Machine-learning estimates, not calculations

formula, theory, remark, result
P6/mmm TaB2(10-12) on F-43m NiMnSb(110), surrogate r²SCAN+rVV10, -, work of interfacial separation 3.02 J m⁻²
cubic NiAl(110)/cubic Mo3Si(100) interface, surrogate r²SCAN+rVV10, -, work of interfacial separation 3.76 J m⁻²
Al(001) deposited on C-ended WC(0001), surrogate r²SCAN+rVV10, "this method has passed no lab check, and failed one on pairs that react", work of separation (WoS) 5.71 J m⁻²
Pmn21 TaIrTe4(001) on Pnnm Bi2O2S(110), surrogate r²SCAN+rVV10, this method failed a lab check: work of separation, work of interfacial separation 0.37 J m⁻²
Nowotny–Juza LiZnN(110)/half-Heusler YPtSb(110) interface, surrogate r²SCAN+rVV10, -, work of interfacial separation 1.58 J m⁻²
P-4m2 AlGaAs2(001) [zincblende (100)] on Fm-3m RbF(100), surrogate r²SCAN+rVV10, -, work of interfacial separation 0.55 J m⁻²
hexagonal AuSn(10-11)/hexagonal Mg(10-10) interface, surrogate r²SCAN+rVV10, -, work of interfacial separation 1.91 J m⁻²
face-centered cubic Al(100)/hexagonal Ho(10-10) interface, surrogate r²SCAN+rVV10, -, work of interfacial separation 2.7 J m⁻²
P63mc ZnO(0001)A on F-43m SiC(111)B, surrogate r²SCAN+rVV10, -, work of interfacial separation 5.83 J m⁻²
cubic NiAl(110)/monoclinic Nb2Se(100) interface, surrogate r²SCAN+rVV10, -, work of interfacial separation 2.09 J m⁻²
pyroxene-type BiGaO3(100)/cubic CsH(100) interface, surrogate r²SCAN+rVV10, -, work of interfacial separation 0.74 J m⁻²
NiAs-type RhTe(10-10)/tetragonal ZnSnP2(110) interface, surrogate r²SCAN+rVV10, this method failed a lab check: work of separation, work of interfacial separation 1.28 J m⁻²
cubic Mo3Si(100)/cubic ThN(100) interface, surrogate r²SCAN+rVV10, -, work of interfacial separation 2.68 J m⁻²
Cmcm CaAg(010) on I41/amd Sn(100), surrogate r²SCAN+rVV10, -, work of interfacial separation 1.39 J m⁻²
P4/nmm InBi(001) on I-4 BAsO4(100), surrogate r²SCAN+rVV10, this method failed a lab check: work of separation, work of interfacial separation 0.29 J m⁻²
P-3m1 Mg3Sb2(10-11) on R-3m TlSbTe2(01-12), surrogate r²SCAN+rVV10, -, work of interfacial separation 0.54 J m⁻²
cubic AgBr(110)/tetragonal Cu2ZnGeSe4(101) interface, surrogate r²SCAN+rVV10, -, work of interfacial separation 0.64 J m⁻²
trigonal Sc2C(10-10)/hexagonal YGa2(0001) interface, surrogate r²SCAN+rVV10, -, work of interfacial separation 2.14 J m⁻²
B2 HoHg(100)/cubic YZn(100) interface, surrogate r²SCAN+rVV10, -, work of interfacial separation 3.05 J m⁻²
C11b TaNi2(001)/orthorhombic perovskite SrNbO3(101) interface, surrogate r²SCAN+rVV10, -, work of interfacial separation 2.48 J m⁻²
P63/mcm Hf5Si3(10-10) on Pnnm RuAs2(010), surrogate r²SCAN+rVV10, this method failed a lab check: work of separation, work of interfacial separation 3.1 J m⁻²
B3 AlSb(100)/half-Heusler LiAlGe(110) interface, surrogate r²SCAN+rVV10, -, work of interfacial separation 0.95 J m⁻²
trigonal La2O2Se(01-11)/orthorhombic InBr(010) interface, surrogate r²SCAN+rVV10, -, work of interfacial separation 0.39 J m⁻²
Pm-3m ThTe(111) on F-43m ZnS(110), surrogate r²SCAN+rVV10, this method failed a lab check: work of separation, work of interfacial separation 1.49 J m⁻²